Machine-learning estimates, not calculations

4H-SiC, As–vacancy complex (AsC–VSi) / ML-HSE06 (remark: shallow levels aren't counted) / transition level below conduction band (-2/-3): 0.18 eV
cubic ZnTe, Na–W complex (NaZn–WZn) / surrogate HSE06 (remark: shallow levels aren't counted) / transition level below conduction band (0/-1): 1.03 eV
wurtzite AlN (P63mc), Mn on Al's site next to Sn on Al's site / surrogate HSE06 (remark: shallow levels aren't counted) / transition level below conduction band (0/-2): 0.67 eV
BN (F4̄3m), Ta–Na complex (Ta_{B}–Naᵢ) / ML-estimated HSE06 (remark: shallow levels aren't counted) / transition level below conduction band (+1/0): 1.41 eV
molybdenite (MoS₂) (P6₃/mmc), B–N complex (BMo–NS) / estimated HSE06 (remark: shallow levels aren't counted) / transition level below conduction band (-1/-2): 0.7 eV
wurtzite BeO, F–Ni complex (Fᵢ–Niᵢ) / surrogate HSE06 (remark: shallow levels aren't counted) / transition level below conduction band (+2/+1): 9.05 eV
bixbyite In2O3 (Ia-3), Be on In's site next to interstitial O / ML-predicted HSE06 (remark: shallow levels aren't counted) / transition level below conduction band (0/-1): 0.83 eV
cubic Y2O3 (Ia-3), vacancy of Y next to interstitial Fe / ML-HSE06 (remark: shallow levels aren't counted) / transition level below conduction band (-2/-3): 0.49 eV
m-ZrO₂, Be–Ni complex (Be_{Zr}–Niᵢ) / ML-estimated HSE06 (remark: shallow levels aren't counted) / transition level below conduction band (+1/0): 3.77 eV
zircon-type HfSiO₄, P–Cl complex (P_{Si}–Clᵢ) / surrogate HSE06 (remark: shallow levels aren't counted) / transition level below conduction band (+1/0): 3.93 eV
periclase (MgO), F–N complex (F_{O}–Nᵢ) / ML-estimated HSE06 (remark: shallow levels aren't counted) / transition level below conduction band (+3/+2): 5.91 eV
A-La₂O₃, N–Mn complex (N_{O}–Mnᵢ) / ML-estimated HSE06 (remark: shallow levels aren't counted) / transition level below conduction band (+6/+5): 4.09 eV
alpha-quartz SiO2 (P3221), P on Si's site next to interstitial H / ML-HSE06 (remark: shallow levels aren't counted) / transition level below conduction band (+2/0): 4.47 eV
alpha-CaF₂, B–F complex (B_{Ca}–Fᵢ) / ML-estimated HSE06 (remark: shallow levels aren't counted) / transition level below conduction band (+1/0): 7.96 eV